Provenance: each value below was estimated by a machine-learned model emulating the named method, and none was calculated or measured. Some random noise has been added.

For a system consisting of Al on the Si sublattice and substitutional In on the Si site in adjacent positions in the SiGe lattice, the ML-predicted HSE06 pair binding energy (neutral charge states, negative if unbound) is about 0.6 eV.
Estimated interstitial trapping energy (energy before capture minus energy after, neutral charge states throughout) for a single Ag interstitial attached to a vacancy decorated with three Mg on adjacent substitutional sites in silicon (ML-predicted HSE06): 3.2 eV.
Next is one Al atom in an interstitial position next to an interstitial Hf atom in SiGe, where ML-predicted HSE06 puts the binding energy (neutral pair relative to its separate neutral parts, positive if bound) at 1.6 eV.
The ML-predicted HSE06 value of the defect-defect binding energy for a complex of Sb on the Si sublattice and the Co_i defect at nearest-neighbour separation in Si (Fd-3m) (remark: all defects neutral) is about 0.3 eV.
The ML-predicted HSE06 pairwise binding energy for germanium with Zr on the Ge sublattice sitting right next to H at an interstitial site (remark: all defects neutral) is about 1.8 eV.
Within ML-predicted HSE06, the stepwise interstitial binding energy for the defect in Ge made by adding the Zr interstitial to a vacancy whose nearest neighbours include four In (remark: all defects neutral) comes to about 1.34 eV.
When substitutional Be on the Si site next to substitutional Ta on the Si site in SiGe, ordered as zinc blende (the real alloy is random) is treated with ML-predicted HSE06, the pair dissociation energy (energy needed to split the neutral pair into isolated neutral defects) is about 1.1 eV.
